Q: What does ML-DFT-r2SCAN give for PdScSbO6 in P42nm?
A: The max. piezo charge constant d (shear mode) is 1.63 pC/N.

Q: What does ML-DFT-r2SCAN give for HgZnSe2 in I-42d?
A: The max. piezo charge constant d (shear mode) is 9.2 pC/N.

Q: What does ML-DFT-r2SCAN give for Gd6AlZn2InS14 in Pc?
A: The max. piezo charge constant d (shear mode) is 13.4 pC/N.

Task: estimate the ML-DFT-r2SCAN result for TlBi4In7S18 in C2.
Answer: max. piezo charge constant d (shear mode) 37 pC/N